A fitted model's guesses for known or invented materials (not calculations)

TlDyPo2(10-14) surface (space group R-3m, no. 166), from the bulk band edges | ML-HSE (remark: 4f levels left out) | VBM depth below vacuum: 3.9 eV
TaCr2/SiGe (110) contact | ML-r²SCAN | γ_int: 0.9 J/m²